Machine-learning estimates, not calculations

Q: What does ML-predicted HSE give for Ga on Si's site next to interstitial vanadium (V, which isn't a vacancy) in 4H-SiC (P63mc)?
A: The binding energy of the complex (neutral pair from neutral constituents, isolated defects minus complex) is 2.93 eV.

Q: What does estimated HSE06 give for one Cd atom in place of a host Si atom adjacent to Ga occupying one Si site in α-quartz SiO2?
A: The binding energy (Fermi level at mid-gap) is -1.39 eV.

Q: What does ML-predicted HSE06 give for Ti at a site normally held by Hf directly beside Lu occupying one Hf site in polar orthorhombic HfO2 (remark: shallow levels aren't counted)?
A: The thermodynamic 0/-1 level above the valence band is 0.7 eV.

Q: What does ML-predicted HSE06 give for one Si atom in place of a host Al atom immediately neighbouring one Ta atom in place of a host Al atom in wurtzite AlN (remark: shallow levels aren't counted)?
A: The +1/0 thermodynamic level below the CBM is 0.83 eV.

Task: estimate the surrogate HSE06 result for the 1NN complex of the Pd-on-Si substitution with a vacancy left by a missing Si atom in silicon (remark: shallow levels aren't counted).
Answer: -1/-2 ionization level above the VBM 0.82 eV

Task: estimate the ML-estimated HSE06 result for W on Zr's site next to interstitial Li in monoclinic ZrO2 (P21/c) (remark: shallow levels aren't counted).
Answer: location of ε(0/-1) above the valence band edge 4.97 eV

Task: estimate the ML-estimated HSE06 result for one Na atom in place of a host Al atom and C substituting for Al on neighbouring sites in α-Al2O3 (R-3c).
Answer: binding energy (attraction positive) for C_Al(-3) + Na_Al(-2) + 2 e⁻ → C_Al–Na_Al(-7) -0.74 eV